We used a machine-learned model to estimate what the named method would give for every value below; these are not calculations or measurements. Some random noise has been added.

The short answer is that the estimated HSE06 defect binding energy (pair and separate parts all uncharged, positive means bound) for a single Na atom replacing W adjacent to an extra vanadium atom on the monolayer in monolayer WS2 is 2.48 eV.
The estimated HSE06 defect-pair binding energy for the Hf-on-Si substitution adjacent to Zn at a site normally held by Ge in SiGe (F-43m) (remark: all defects neutral) is 1.20 eV.
Estimated r2SCAN segregation energy (energy change on moving the dopant from inside the semiconductor to its most stable interface site) for substitutional Zn at the junction of Mo3Ga and Si(111) (remark: an idealized interface): -1.8 eV.
Property: impurity-modified work of separation; system: Ag(111) on VN(001) (rock salt structure) with 8.4 Cr atoms per square nanometre trapped beneath the film (remark: not checked against measurements); estimated r2SCAN value: 2.01 J/m2.
For the Nb(110)-on-S-ended 211 MAX-type Ti2SC(0001) interface carrying Si at a dose of 4.5e14 cm^-2 (remark: this method has passed no lab check, and failed one on pairs that react), the estimated r2SCAN+rVV10 interfacial work of separation is 1.28 J/m².
For the nearest-neighbour configuration of one Ag atom in place of a host Ga atom and interstitial H in zinc-blende GaSb, the pair stabilization energy (energy saved by combining two neutral defects into a neutral complex) expected from estimated HSE06 is about 1.38 eV.
Estimated r2SCAN interface segregation energy for C occupying one Si site at the interface of Si(001) with an overlayer of TaS2 (relaxed from COD 9007815) (remark: an idealized interface): about -0.6 eV.
System: the Sb(0001)/cubic perovskite-type KMgF3(110) interface after the addition of Ti at 4.5 atoms per nm² (remark: not checked against measurements); functional: estimated r2SCAN; relaxed separation work: about 0.1 J/m2.
If you need the dopant segregation energy (best interface site relative to the semiconductor interior, negative if the interface is preferred) for C on the Ge sublattice at an interface site in the PtGe2 (CaCl2 type)/Ge(001) stack (remark: an idealized interface), estimated r2SCAN gives about -0.1 eV.
Our estimated HSE06 estimate of the defect-defect binding energy for the Mn_Si substitutional defect directly beside F on the C sublattice in SiC (F-43m) (remark: all defects neutral) is about 2.0 eV.
Within the estimated r2SCAN approximation, the relaxed work of adhesion for NiAl(110) on HfSi2(101) (C49 structure) with a sheet density of 3.3e14 F atoms per cm² trapped beneath the film (remark: not checked against measurements) takes the value 1.3 J/m2.
If estimated HSE06 is used for the nearest-neighbour pair of the Nb_i defect and the Pd interstitial in In0.5Ga0.5As, with In and Ga in alternate (001) planes (the real alloy is mostly random), the resulting neutral binding energy (referenced to the two isolated neutral defects, positive if pairing is favoured) is about 0.6 eV.
What does estimated HSE06 give for the pair binding energy of an extra C atom between lattice sites with a single Hf interstitial as its nearest neighbour in diamond (remark: all defects neutral)? 4.44 eV.
Modelling Ag(111) bonded to Sr-ended orthorhombic perovskite-type SrHfO3(010) with Mn at an areal density of 3.5 nm^-2 in between (remark: not checked against measurements) with estimated r2SCAN, one finds that the relaxed work of separation (impurity left on the energetically preferred surface) is 1.37 J/m².
